Estimated by a model fitted to DFT

When cubic potassium bromide (100) covered by hexagonal hafnium diboride (10-11) is calculated with surrogate r2SCAN+rVV10 (remark: this method failed a lab check: work of separation), the separation work is 0.74 J m⁻².
When hexagonal SrAg5(11-21) covered by β-Ta2N(10-10) is calculated with surrogate r2SCAN+rVV10, the separation work is 2.45 J m⁻².
We ran surrogate r2SCAN+rVV10 on pyroxene-type BiGaO3(100) covered by β-TeO3(01-12) and found that its separation work is 2.33 J m⁻².
We ran surrogate r2SCAN+rVV10 on WC-type zirconium monotelluride (10-11) covered by hexagonal cobalt(0001) and found that its separation work is 3.05 J m⁻².